Estimates for ideal, clean interfaces

Compound  Method  Remark  Work of separation [J m⁻²]
Ag (110)/BaWO4 (001)  estimated r²SCAN+rVV10  this method failed a lab check: work of separation  0.6